Learned estimates of DFT results for known or invented materials (not simulated directly).

Calculations on orthorhombic AgCr₂O₅ in Pmn2₁ with ML-r2SCAN+U yield a bulk modulus B0 of 76 GPa. With ML-r2SCAN+rVV10 with HSE06 band edges, we obtain for the cubic GeTe(111)/orthorhombic In₄Se₃(100) heterojunction a valence band offset (film relative to the substrate) of 0.58 eV. Calculations on amorphous Te42Zn31Hf27 oxide with ML-r2SCAN+rVV10 (remark: a learned potential made the glass) yield a density (d) of 6.50 g/cm3. With ML-r2SCAN, we obtain for the GaP(001)–PtGe₂ interface an interfacial energy γ of 0.82 J m-2. Calculations on the AlN(0001)–Ta₅B₆ interface with ML-r2SCAN yield an interfacial energy γ of 2.88 J m-2. Calculations on Ca₀.₅Ba₀.₅SnO₃/SrZrO₃, (001) orientation, at the in-plane lattice constant of KTaO₃ with an ML model of a dielectric-dependent hybrid + spin-orbit coupling (remark: this method failed a lab check) yield a conduction band offset (second layer relative to the first layer) of 1.97 eV. With ML-r2SCAN with HSE06 band edges, we obtain for a native oxygen interstitial in columbite-type CaNb₂O₆ (remark: further charges may be stable) an ε(1+/0) − Ev of 1.43 eV. With ML-PBEsol, we obtain for hexagonal ClMg₈Se₇ in P6̄m2 a modulus of elasticity in shear of 27.3 GPa. With ML-r2SCAN, we obtain for orthorhombic AgGe₃Sr₂ in Pmm2 a predicted energy band gap of 0.00 eV. With ML-HSE06, we obtain for Y2C2N4ClF3 in P-1 a high-frequency dielectric constant of 3.10. Calculations on monoclinic As₆Ge₃KRbSn in C2/c (temperature: 300) with ML-r2SCAN yield an isotope-pure κph at T = 300 K, averaged over directions (BTE, r2SCAN) of 0.63 W/(m K). With ML-r2SCAN+rVV10, we obtain for melt-quenched amorphous Hf₀.₄₅Zr₀.₃₆Al₀.₁₉O₁.₇₁N₀.₁₃ (remark: a learned potential made the glass) a Young's modulus E of 149 GPa. Calculations on the hexagonal Bi₂RuSc₃Y₃ (112̄1) surface in P6̄2m with ML-r2SCAN+rVV10 yield a surface energy σ of 1.16 J m-2. Calculations on the hexagonal Ta₃AlC₂(0001)/tetragonal ZrO₂(001) interface with ML-r2SCAN+rVV10 (remark: this method failed a lab check) yield an ideal work of separation (W_sep) of 2.69 J m-2. Calculations on a native strontium interstitial in monoclinic O₉Sr₄Ta₂ in P2₁/c with ML-HSE06 (remark: further charges may be stable) yield an ε(1+/0) − Ev of 5.01 eV. With ML-r2SCAN with hybrid band edges, we obtain for a-Dy₀.₆Tm₀.₄O₁.₅/Si (remark: a learned potential made the glass; this method failed a lab check; 4f levels left out) an electron barrier height of 1.57 eV. Calculations on Se on Zn's site in Zn2SeS in P-4m2 (in the growth that favours it most) with ML-r2SCAN+rVV10 with HSE06 band edges (remark: further charges may be stable) yield a defect formation energy with EF halfway between the VBM and CBM of 1.95 eV. Calculations on GaSb/In₀.₁₂₅Al₀.₆₈₇₅Ga₀.₁₈₇₅Sb, (001) orientation, at the in-plane lattice constant of GaSb with ML-HSE06 + spin-orbit coupling (remark: this method failed a lab check) yield a conduction band offset (second layer relative to the first layer) of 0.43 eV. With ML-r2SCAN+rVV10, we obtain for monoclinic CuK₂O₄Se in P2₁/m a ΔEf of -1.35 eV per atom. With ML-r2SCAN+rVV10 with HSE06 band edges, we obtain for the MgSiN₂(100)/Pb(111) interface an n-type Schottky barrier of 3.25 eV. With ML-r2SCAN, we obtain for trigonal Ca₃N₂O₁₂Si₆ in P3̄ a direction-averaged coefficient of linear thermal expansion (CLTE) at 300 K of 7.7 ×10⁻⁶ K⁻¹. With ML-HSE06, we obtain for BaNH4 in Pnma a predicted energy band gap of 3.34 eV. Calculations on the orthorhombic Y₃Ge₄(001)/rhombohedral B₆O(0001) interface with ML-r2SCAN+rVV10 (remark: this method failed a lab check) yield an ideal work of separation (W_sep) of 2.82 J m-2. Calculations on orthorhombic InLi₅S₄ in Pmmn with ML-HSE06 yield a predicted energy band gap of 3.83 eV. With ML-r2SCAN with HSE06's shift, we obtain for amorphous La33Al34Zr18Sc15 oxide (remark: a learned potential made the glass; this method failed a lab check) a predicted Tauc band gap of 5.50 eV. With ML-PBEsol, we obtain for monoclinic GeIr₂Te₃ in P2₁ a bulk modulus B0 of 139 GPa. With ML-r2SCAN+rVV10 with HSE06 band edges, we obtain for tetragonal CoPt(100)/tetragonal Cu₂HgGeS₄(110) (remark: this method failed a lab check) an n-type Schottky barrier of 0.38 eV. Calculations on melt-quenched amorphous Ta₀.₅₂Si₀.₄Ti₀.₀₈O₁.₄₈N₀.₅₂ with ML-r2SCAN (remark: a learned potential made the glass) yield a predicted band gap (tail states included) of 2.40 eV. Calculations on the interchange of one Ru atom and one Si atom in monoclinic Ca₂RuSi₂ in C2/m (charge: 0) with ML-r2SCAN yield an E_f (close antisite pair) of 2.12 eV. With ML-r2SCAN+rVV10, we obtain for melt-quenched amorphous Al₂O₃–ZrO₂–HfO₂ (26.6 mol% Al₂O₃, 51.9 mol% ZrO₂, 21.5 mol% HfO₂) (remark: a learned potential made the glass) a Young's modulus E of 147 GPa. Calculations on Sc3Ir4Zn in Im-3m with ML-r2SCAN yield a plasma energy of 5.25 eV. With ML-r2SCAN with HSE06 band edges, we obtain for the diamond(001)–IrSi interface (remark: this method failed a lab check) an n-type Schottky barrier of 4.78 eV.